Values estimated by a neural network for known or invented materials (not simulated directly):

When a neutral N vacancy in La2Mg9Zn6Sb3N15 (space group P-4m2) (N-rich) is calculated with ML-r2SCAN, the energy of formation is 0.72 eV.
We ran ML-r2SCAN on the TiAl₂–In₂AsP (001) interface and found that its interface energy is 0.69 J/m2.
When Nb2Au2Al (space group Cmmm) is calculated with ML-r2SCAN, the formation energy per atom is -0.28 eV/atom.
When NbAgGa (space group I4mm) is calculated with ML-r2SCAN, the free-carrier plasma frequency is 4.62 eV.
We ran ML-r2SCAN on Sc6Cr2GaTe2S4 (space group P3) and found that its estimated band-gap energy is 0.00 eV.
We ran ML-r2SCAN on Y₂MnNi₂ (space group Immm) and found that its free-carrier plasma frequency is 2.89 eV.
When tin at the sulfur position in BaPt₂S₃ (space group P4₁2₁2) (defect formation energy minimized over growth conditions) is calculated with ML-r2SCAN with HSE06 band edges (remark: further charges may be stable), the defect formation energy E^f for a mid-gap Fermi level is 2.21 eV.
We ran ML-r2SCAN on the Sr₂Nb₂O₅N (110) surface (space group P4/nbm) and found that its γ_surf is 1.17 J/m2.
When the (010) surface of Sr4Hf3O10 (space group Pbca) (from the bulk band edges) is calculated with ML-r2SCAN, the VBM depth below vacuum is 4.78 eV.
We ran ML-r2SCAN on Zr2Ta6Mn5Fe3Mo2 (space group F-43m) and found that its formation energy per atom is -0.07 eV/atom.
When migration of the potassium vacancy in K₃AsO₄ (space group P4̄3n) (ion charge: 1, path: the easiest) is calculated with ML-r2SCAN on a learned potential's paths, the barrier height for migration is 0.36 eV.
When Ba₂ThIrO₆ (space group Fm3̄m) is calculated with ML-r2SCAN, the K_0 is 157 GPa.
We ran ML-r2SCAN on Ca₂TiPt₇Si₃ (space group I4̄m2) and found that its shear modulus is 62 GPa.
We ran ML-r2SCAN+rVV10 with HSE06 band edges on ZnSe (110) deposited on Fe₂O₃ (011̄2) and found that its E_v(film) - E_v(substrate) is 1.26 eV.
We ran ML-r2SCAN on the V₅P₄ (110) surface (space group I4/m) and found that its r2SCAN-calculated nitrogen adsorption energy ΔE_N is -0.26 eV.
When amorphous ZrMgO3 on GaN is calculated with ML-r2SCAN with hybrid band edges (remark: a learned potential made the glass; this method failed a lab check), the conduction band offset (insulator relative to the semiconductor) is 1.53 eV.
We ran ML-r2SCAN on a learned potential's paths on migration of the fluorine vacancy in BaRa₃Y₃F₁₇ (space group P2₁) (ion charge: 1, path: the easiest) and found that its barrier height for migration is 0.22 eV.
We ran ML-r2SCAN+rVV10 on RbLaSiAg₁₀S₁₀ (space group Pnma) (at a temperature of 300 K) and found that its lattice thermal conductivity κ_pure of isotopically pure material is 0.34 W m⁻¹ K⁻¹.
We ran ML-r2SCAN+rVV10 with HSE06 band edges on Ru (0001) bonded to HfSiO₄ (101) and found that its barrier height Φ_Bn is 3.78 eV.
We ran ML-r2SCAN on the MoN (101̄0) surface (space group P6₃/mmc) and found that its work function is 4.61 eV.
We ran ML-r2SCAN on the CoAl–ZnO (0001̄) interface and found that its interface energy is -1.93 J/m2.
We ran ML-r2SCAN on Sr₅Si₂Al₃Sn (space group P2₁/c) and found that its shear modulus is 26.8 GPa.
We ran ML-r2SCAN+rVV10 on a neutral Nb vacancy in Nb7S8 (space group P-6m2) (Nb-rich) and found that its energy of formation is 1.27 eV.
We ran ML-r2SCAN on the Zr₄MoAl₃ (001) surface (space group P4/mmm) and found that its γ_surf is 1.81 J/m2.
We ran ML-PBEsol on Pa₂TiIr₃Os (space group P1) and found that its estimated band-gap energy is 0.00 eV.
When Na₃Sb (0001) grown on CaTiF₆ (101̄0) (R3̄) is calculated with ML-r2SCAN+rVV10 (remark: this method failed a lab check), the W_sep is 0.69 J/m2.
We ran ML-HSE06 on breathing pyrochlore CuInCr₄Se₈ and found that its ε_∞ is 9.8.
When InSbP (space group Cm) (at a temperature of 300 K) is calculated with ML-r2SCAN+rVV10, the lattice thermal conductivity κ_pure of isotopically pure material is 9.0 W m⁻¹ K⁻¹.
When TbNb₂Al₄ (space group I4/mmm) is calculated with ML-r2SCAN, the free-carrier plasma frequency is 3.63 eV.
When the Fe₂CoZnN (310) surface (space group Cmm2) is calculated with ML-PBEsol, the γ_surf is 2.00 J/m2.
When the KMg₂InBi₄ (101) surface (space group P4̄2₁m) is calculated with ML-r2SCAN+rVV10, the γ_surf is 0.45 J/m2.
We ran ML-r2SCAN with HSE06's shift on amorphous InSiBaHfOxNy (In:Si:Ba:Hf = 35:27:23:15, O:N = 71:29) (remark: a learned potential made the glass; this method failed a lab check) and found that its estimated Tauc band gap is 3.15 eV.